A machine-learned model estimated all of the following values to approximate the stated functional; they are not calculations or measurements. Some random noise has been added.

As for Br on O's site next to P on O's site in alpha-quartz GeO2 (P3121), the binding energy Eb (neutral pair from neutral constituents, energy cost of separating the pair) with surrogate HSE06 hybrid DFT comes out at 3.0 eV.
The E_b (neutral pair from neutral constituents, isolated defects minus complex) for a Ni–F defect pair (Niᵢ–F(O)) in bixbyite indium(III) oxide (No. 206), according to surrogate HSE06 hybrid DFT, is -0.3 eV.
Modelling a tantalum dopant on a nitrogen site complexed with a nitrogen vacancy in N2OSi2 (#36) with surrogate HSE06 hybrid DFT, one finds that the complex binding energy (neutral defects, energy released on pairing) is 1.57 eV.
According to surrogate HSE06 hybrid DFT, the binding energy E$_{b}$ for neutral defects (energy released on pairing) for the Ca–N complex ($\mathrm{Ca_{Zr}}$–$\mathrm{N_{i}}$) in monoclinic ordered Hf$_{0.5}$Zr$_{0.5}$O$_{2}$ (Pc, modeled as an ordered alloy) equals about 1.3 eV.
For interstitial Ni next to interstitial Ti in zinc-blende ZnS (F-43m), the surrogate HSE06 hybrid DFT binding energy of the complex (neutral defects, positive if bound) is 1.6 eV.
The surrogate HSE06 hybrid DFT data give the association energy (neutral pair from neutral constituents, isolated defects minus complex) for a pair made of Se substituting for N and In substituting for Al in wurtzite AlN (P6₃mc, hexagonal) as 0.86 eV.
Modelling the Pt–Zr complex (Pt_{i}–Zr_{i}) in 4H-SiC with surrogate HSE06 hybrid DFT, one finds that the binding energy (isolated defects minus complex) for neutral defects is about 3.1 eV.
If you need the binding energy of the complex (energy cost of separating the pair) for neutral pair from neutral constituents for a defect pair of an arsenic-on-oxygen substitution and a carbon-on-oxygen substitution in sinoite (disilicon dinitride oxide), surrogate HSE06 hybrid DFT gives 1.65 eV.
Entry for hafnium at an interstitial site neighboring a carbon dopant on a sulfur site in zincblende zinc sulfide (F-43m): surrogate HSE06 hybrid DFT binding energy (positive if they attract) (between neutral defects) = 5.42 eV.
The value we adopt for the surrogate HSE06 hybrid DFT binding energy of the complex (neutral defects, isolated defects minus complex) of Al-site Mo neighboring Al-site Be in corundum (Al2O3) is 2.9 eV.
